Task: estimate the ML-r²SCAN+rVV10 result for MnScInTe3 [P21/m].
Answer: mean electron effective mass 1.10 m_e

Q: What does ML-r²SCAN give for Pr2Cu2GeO7 [P-421m]?
A: The mean electron effective mass is 6.1 m_e.

Task: estimate the ML-r²SCAN+rVV10 result for SnTeH20C4N4 [P-1].
Answer: mean electron effective mass 1.35 m_e

Q: What does ML-r²SCAN+U give for BaCuP2O7 [P-1]?
A: The mean electron effective mass is 30 m_e.

Q: What does ML-r²SCAN give for BeInBi2PO7 [P21]?
A: The mean electron effective mass is 0.76 m_e.

Task: estimate the ML-r²SCAN result for K2Zn4Mn2Si4O15 [Imm2].
Answer: mean electron effective mass 0.46 m_e

Q: What does ML-r²SCAN+rVV10 give for BaMnS2 [Pnma]?
A: The mean electron effective mass is 0.84 m_e.

Q: What does ML-r²SCAN+U give for La2Mn2O5 [R3m]?
A: The mean electron effective mass is 0.67 m_e.

Q: What does ML-r²SCAN+rVV10, without spin-orbit coupling, over all directions give for LiZnBO3 [Cc]?
A: The mean electron effective mass is 0.53 m_e.

Task: estimate the ML-r²SCAN+rVV10 result for C6H26As2Ti3N8S6 [P-1].
Answer: mean electron effective mass 11.0 m_e

Task: estimate the ML-HSE06 with spin-orbit coupling where it matters, over all directions result for Al2Zn3InAs3Se3 [P4mm].
Answer: mean electron effective mass 0.171 m_e

Task: estimate the ML-r²SCAN result for TlAuNpS3 [Cmcm].
Answer: mean electron effective mass 3.9 m_e

Q: What does ML-r²SCAN+rVV10 give for CuPuBr6 [C2/m]?
A: The mean electron effective mass is 4.3 m_e.

Task: estimate the ML-r²SCAN+U result for Mg2V3F12 [P-1].
Answer: mean electron effective mass 18.2 m_e

Q: What does ML-r²SCAN+rVV10 give for Si7Se4S10 [Ibam]?
A: The mean electron effective mass is 1.20 m_e.

Q: What does ML-r²SCAN give for Rb2PuF6 [Immm]?
A: The mean electron effective mass is 21.9 m_e.

Task: estimate the ML-r²SCAN+rVV10 result for PrSeBr [P21/c].
Answer: mean electron effective mass 1.04 m_e

Task: estimate the ML-r²SCAN+rVV10 result for InCuOsCl6 [C2].
Answer: mean electron effective mass 5.5 m_e

Task: estimate the ML-r²SCAN result for NaIrAsO6 [P-31c].
Answer: mean electron effective mass 3.5 m_e

Q: What does ML-r²SCAN+rVV10 give for Cs3Na2TiMn2Se5S2 [Cm]?
A: The mean electron effective mass is 4.7 m_e.

Q: What does ML-r²SCAN give for KYP2S6 [P-1]?
A: The mean electron effective mass is 1.40 m_e.

Q: What does ML-r²SCAN give for C5H2AgN5 [Pna21]?
A: The mean electron effective mass is 6.2 m_e.

Q: What does ML-r²SCAN+U give for BaCo(CO3)F2 [P63]?
A: The mean electron effective mass is 22.6 m_e.

Q: What does ML-HSE06 with spin-orbit coupling where it matters, over all directions give for CoAs3O6 [Cmc21]?
A: The mean electron effective mass is 5.7 m_e.

Task: estimate the ML-r²SCAN result for Li9La2YB6N12 [P21].
Answer: mean electron effective mass 1.49 m_e

Q: What does ML-r²SCAN give for SrCa4Si2N6 [P-3m1]?
A: The mean electron effective mass is 0.59 m_e.

Task: estimate the ML-r²SCAN+rVV10 result for K5LiBi2 [P63/mmc].
Answer: mean electron effective mass 0.138 m_e

Q: What does ML-r²SCAN give for Gd2Mo3S12 [C2/c]?
A: The mean electron effective mass is 3.5 m_e.

Task: estimate the ML-r²SCAN result for SrB2PtO6 [R3].
Answer: mean electron effective mass 2.61 m_e

Q: What does ML-r²SCAN+rVV10 give for K2NaZn4InF12 [Imm2]?
A: The mean electron effective mass is 0.90 m_e.

Task: estimate the ML-r²SCAN result for SrCu2SiSe4 [I222].
Answer: mean electron effective mass 0.35 m_e

Q: What does ML-r²SCAN+rVV10 give for Mo3Te4Se2 [P-6m2]?
A: The mean electron effective mass is 0.63 m_e.